Neural-network predictions for real and hypothetical materials (not calculations)

When Ca3TeO6 (space group R-3) (calculated at 300 K) is calculated with ML-r2SCAN meta-GGA, the median free path ℓ of the phonons that carry heat is 64 nm.

When Rb4Na13Zn3F15 (space group Im-3m) is calculated with ML-r2SCAN meta-GGA, the imaginary part of the interband dielectric function at 0.5 eV is 1.12.

We ran ML-r2SCAN meta-GGA on TiBe2Cd3Si7Ag6P16 (space group Ibam) and found that its electronic polarizability volume is 77 Å³ per formula unit.

We ran ML-r2SCAN meta-GGA on Hg2GeSiP4 (space group C2/m) and found that its ionic contribution to the dielectric constant is 4.6.

We ran ML-r2SCAN+rVV10 shifted to the HSE06 gap on Mg5Te4S (space group I-4m2) and found that its direct optical absorption coefficient α at λ = 589 nm is 0.0 per μm.

When CdHfO3 (space group P4/mbm) is calculated with ML-r2SCAN shifted to the HSE06 gap, the no(589 nm) is 2.15.

When BaMg3(CO3)4 (space group R32) is calculated with ML-r2SCAN+U, the mass density is 3.42 g/cm³.

When Al4CrMo2W2Se2O27 (space group P-1) is calculated with ML-HSE06 hybrid DFT, the estimated SOC-corrected minimum direct gap is 4.01 eV.

We ran ML-r2SCAN with HSE06's shift on 49.3La2O3-26.9HfO2-23.9SiO2 glass (mol%) (remark: a learned potential made the glass; this method failed a lab check) and found that its refractive index at a wavelength of 633 nm is 1.994.

When Sc2CoOs5B2 (space group P4/mbm) is calculated with ML-r2SCAN meta-GGA, the magnetization M is 0.001 μ_B/atom.

When TiVGaCo9 (space group P6_3mc) is calculated with ML-r2SCAN meta-GGA, the DOS at EF with SOC is 0.88 per eV per atom.

When Ba4Pd2PtZn (space group R-3m) is calculated with ML-r2SCAN meta-GGA, the tensile modulus is 23.5 GPa.

When Tl4Ca3F10 (space group I4/mmm) is calculated with ML-r2SCAN shifted to the HSE06 gap, the Abbe value is 31.9.

When RbGdTe2 (space group R-3m) (calculated at 300 K) is calculated with ML-r2SCAN+rVV10, the median group velocity of heat-carrying phonons is 1.47 km s⁻¹.

When Ba3Ir2Y4 (space group C2/m) is calculated with ML-r2SCAN meta-GGA, the abs. cross section per particle volume (small sphere in water, 400–700 nm) is 22.0 μm²/μm³.

We ran ML-r2SCAN meta-GGA on YFe5Si3 (space group P4/mmm) and found that its degree of spin polarisation at the Fermi energy is -8 %.